- ScZn5 (space group Cmcm, no. 63): ML-r2SCAN meta-GGA (remark: without LO-TO splitting) top zone-centre optical mode 265 cm^-1
- CaTa3SnAu3 (space group I4/mmm): ML-r2SCAN meta-GGA (remark: without LO-TO splitting) top zone-centre optical mode 203 cm^-1
- NaGaS2 (space group C2/c, no. 15): ML-r2SCAN+rVV10 (remark: without LO-TO splitting) top zone-centre optical mode 391 cm^-1
- CuMg2BS4 (space group Pmn2_1, no. 31): ML-r2SCAN meta-GGA (remark: without LO-TO splitting) top zone-centre optical mode 591 cm^-1
- Ca3AlGa3O9 (space group P42/mnm): ML-r2SCAN+rVV10 (remark: without LO-TO splitting) top zone-centre optical mode 840 cm^-1
- CaTe2O5 (space group Pbcn): ML-r2SCAN meta-GGA (remark: without LO-TO splitting) top zone-centre optical mode 823 cm^-1
- Ni3Al (space group P4/mmm): ML-r2SCAN meta-GGA (remark: without LO-TO splitting) top zone-centre optical mode 360 cm^-1
- KPr(SeO4)2 (space group P21/c): ML-PBEsol+U (remark: without LO-TO splitting) top zone-centre optical mode 931 cm^-1
- Cu2Y2O5 (space group Pna21): ML-r2SCAN meta-GGA (remark: without LO-TO splitting) top zone-centre optical mode 639 cm^-1
- BaCd2Sb2 (space group P-3m1, no. 164): ML-r2SCAN+rVV10 (remark: without LO-TO splitting) top zone-centre optical mode 140 cm^-1
- K2Pb2S3 (space group I2_13, no. 199): ML-r2SCAN meta-GGA (remark: without LO-TO splitting) top zone-centre optical mode 281 cm^-1
- Al5Co2O12 (space group P1): ML-r2SCAN+U (remark: without LO-TO splitting) top zone-centre optical mode 807 cm^-1
- Rh11AsO18 (space group P3): ML-r2SCAN+U (remark: without LO-TO splitting) top zone-centre optical mode 665 cm^-1
- C7H11NO4S (space group P-1, no. 2): ML-r2SCAN meta-GGA (remark: without LO-TO splitting) top zone-centre optical mode 3337 cm^-1
- YbSi3 (space group P6_3/mmc, no. 194): ML-r2SCAN meta-GGA (remark: without LO-TO splitting) top zone-centre optical mode 415 cm^-1
- GdCu3Fe4O12 (space group Im-3, no. 204): ML-r2SCAN+U (remark: without LO-TO splitting) top zone-centre optical mode 616 cm^-1
- Cu2GeGaTe4 (space group I-42m, no. 121): ML-r2SCAN+rVV10 (remark: without LO-TO splitting) top zone-centre optical mode 213 cm^-1
- GeSb3(PN4)6 (space group P1, no. 1): ML-r2SCAN+U (remark: without LO-TO splitting) top zone-centre optical mode 1587 cm^-1
- CaMoON2 (space group P1, no. 1): ML-r2SCAN meta-GGA (remark: without LO-TO splitting) top zone-centre optical mode 997 cm^-1
- Li2Mn3Ir3Pb2O18 (space group P31m): ML-r2SCAN+U (remark: without LO-TO splitting) top zone-centre optical mode 748 cm^-1
- silver hexafluorotitanate (Ag2TiF6) (space group P-3m1, no. 164): ML-r2SCAN meta-GGA (remark: without LO-TO splitting) top zone-centre optical mode 601 cm^-1
- CaIn (space group Cmcm): ML-r2SCAN meta-GGA (remark: without LO-TO splitting) top zone-centre optical mode 182 cm^-1
- potassium selenide (K2Se) (space group Pnma, no. 62): ML-r2SCAN+rVV10 (remark: without LO-TO splitting) top zone-centre optical mode 151 cm^-1
- CdAlSbS (space group R3m, no. 160): ML-HSE06 hybrid DFT (remark: without LO-TO splitting) top zone-centre optical mode 408 cm^-1